Estimates, from a fitted model

The ML-estimated index of refraction of As1.94P0.06O3, for what it's worth, is 1.92.